ML-HSE06 + SOC predicts that an AlGaN (68.75% Al)/In₀.₀₆₂₅Al₀.₄₃₇₅Ga₀.₅N heterostructure (substrate: Al₀.₆₂₅Ga₀.₃₇₅N(101̄0)) (remark: this method failed a lab check) has a valence-band offset (Al₀.₆₈₇₅Ga₀.₃₁₂₅N minus In₀.₀₆₂₅Al₀.₄₃₇₅Ga₀.₅N) of -0.36 eV.

ML-HSE06 + SOC gives a GaSb/InAlAs (50% In) heterostructure (substrate: InP(110)) (remark: this method failed a lab check) a valence-band offset (GaSb minus In₀.₅Al₀.₅As) of 1.19 eV.

ML-HSE06 + SOC predicts that a ZnSTe (68.75% Te)/Zn₀.₈₇₅Cd₀.₁₂₅S₀.₅Te₀.₅ heterostructure (substrate: InP(110)) (remark: this method failed a lab check) has a valence-band offset (ZnS₀.₃₁₂₅Te₀.₆₈₇₅ minus Zn₀.₈₇₅Cd₀.₁₂₅S₀.₅Te₀.₅) of 0.21 eV.

ML-HSE06 + SOC predicts that Zn0.6875Cd0.3125Se/Zn0.875Cd0.125S0.75Te0.25 on Zn0.75Cd0.25Se(001) (remark: this method failed a lab check) has a valence-band offset (Zn₀.₆₈₇₅Cd₀.₃₁₂₅Se minus Zn₀.₈₇₅Cd₀.₁₂₅S₀.₇₅Te₀.₂₅) of -0.22 eV.

ML-HSE06 + SOC predicts that an InGaAs (62.5% In)/In₀.₁₂₅Ga₀.₈₇₅As₀.₁₂₅Sb₀.₈₇₅ heterostructure (substrate: InP(001)) (remark: this method failed a lab check) has a valence-band offset (In₀.₆₂₅Ga₀.₃₇₅As minus In₀.₁₂₅Ga₀.₈₇₅As₀.₁₂₅Sb₀.₈₇₅) of -0.77 eV.

ML-HSE06 + SOC predicts that In0.375Ga0.625As0.8125Sb0.1875/InAs0.625P0.375 on InP(001) (remark: this method failed a lab check) has a valence-band offset (In₀.₃₇₅Ga₀.₆₂₅As₀.₈₁₂₅Sb₀.₁₈₇₅ minus InAs₀.₆₂₅P₀.₃₇₅) of 0.27 eV.

ML-HSE06 + SOC predicts that a MgSSe (12.5% Se)/SiGe (50% Ge) heterostructure (substrate: Si₀.₁₂₅Ge₀.₈₇₅(001)) (remark: this method failed a lab check) has a valence-band offset (MgS₀.₈₇₅Se₀.₁₂₅ minus Si₀.₅Ge₀.₅) of -2.26 eV.

ML-HSE06 + SOC predicts that a GaAsSb (31.25% Sb)/AlAsP (68.75% P) heterostructure (substrate: GaAs(001)) (remark: this method failed a lab check) has a valence-band offset (GaAs₀.₆₈₇₅Sb₀.₃₁₂₅ minus AlAs₀.₃₁₂₅P₀.₆₈₇₅) of 1.29 eV.